Surrogate-model predictions

α-MoGe₂(001)/cubic FeCo(110) stack
functional: ML-estimated r2SCAN+rVV10
interfacial work of separation: 3.61 J/m²